In place of calculations or measurements, all entries below give a machine-learned model's estimate of what the named method would yield. Some random noise has been added.

Property: complex binding energy (sum of the two neutral formation energies minus that of the neutral pair); system: a pair of adjacent defects in SiGe (F-43m) comprising substitutional Sc on the Si site and O occupying one Si site; estimated HSE06 value: about 2.3 eV.
For a defect pair in Cu2O with a single Sb atom replacing O next to a single F interstitial, the estimated HSE06 pairing energy (isolated neutral defects minus neutral pair, positive if bound) is about 0.19 eV.
Result for a cluster of one As and two Sb substituted next to a vacancy in Si (Fd-3m) (remark: all defects neutral), estimated HSE06 level, total vacancy-dopant binding energy: 4.8 eV.
Note that the estimated r2SCAN+rVV10 work of separation for the Cr(110)/Ta2C(0001) (anti-CdI2 structure) interface after the addition of P at an areal density of 3.3 nm^-2 (remark: this method has passed no lab check, and failed one on pairs that react) is 3.95 J/m².
For the W interstitial directly beside substitutional Zr on the Ge site in SiGe, we find the estimated HSE06 association energy (energy released on pairing, with all species neutral) to be 1.0 eV.
The neutral-state binding energy for the Ge vacancy in the first coordination shell of Mn occupying one Ge site in SiGe (F-43m), according to estimated HSE06, is 0.5 eV.
For the first-neighbour pair formed by Re at a site normally held by Mg and one Pt atom in place of a host Mg atom in MgO (Fm-3m), the neutral binding energy (referenced to the two isolated neutral defects, positive if pairing is favoured) at the estimated HSE06 level of theory is 2.04 eV.
The estimated HSE06 data give the neutral binding energy (referenced to the two isolated neutral defects, positive if pairing is favoured) for the Ta interstitial taken up by the Zn vacancy in crystalline InGaZnO4, with Ga and Zn ordered in rows as 8.8 eV.
The estimated r2SCAN data give the relaxed separation work (lower of the values for leaving the impurity on the film or on the substrate) for the Fe(110)/Al-ended LiAlO2(101) (γ-LiAlO2 structure) junction incorporating 2.4 atoms of Zr per square nanometre (remark: not checked against measurements) as about 2.0 J/m2.
The entry for the Hf interstitial at the Si(001) face beneath a layer of Zr5Ge3 (Mn5Si3 type) (remark: an idealized interface) records the estimated r2SCAN best-site segregation energy (interface minus semiconductor interior) as about -3.25 eV.
For a system consisting of an extra Co atom between lattice sites with an interstitial Ru atom as its nearest neighbour in litharge-type SnO, the estimated HSE06 pair binding strength (energy by which the neutral pair lies below its separate neutral constituents) is 0.56 eV.
Result for 4H-SiC containing Ta substituting for Si and one F atom in place of a host C atom as nearest neighbours, estimated HSE06 level, binding energy (neutral pair relative to its separate neutral parts, positive if bound): 1.4 eV.
Estimated HSE06 puts the association energy (energy released on pairing, with all species neutral) for Pd on the La sublattice and substitutional Sb on the O site on neighbouring sites in La2O3 (P-3m1) at about 2.8 eV.
Within estimated HSE06, the binding energy of the added interstitial for silicon containing the Nb interstitial attached to the In4V complex (remark: all defects neutral) comes to 1.0 eV.
For Re(0001)/Ta-ended Ta2B(001) (CuAl2 structure) with Cr at an areal density of 6.0 nm^-2 between film and substrate (remark: this method has passed no lab check, and failed one on pairs that react), the work of separation after relaxation expected from estimated r2SCAN+rVV10 is 4.7 J/m2.
In the case of interstitial Al at the plane of contact between Ni2B and Si(001) (remark: an idealized interface), the best-site segregation energy (interface minus semiconductor interior) from estimated r2SCAN is -2.34 eV.
According to estimated HSE06, the trap binding energy (last interstitial only, all species neutral, positive if trapped) for Ge containing a single S interstitial attached to a cluster of one Mg substituted next to a vacancy equals about 2.8 eV.
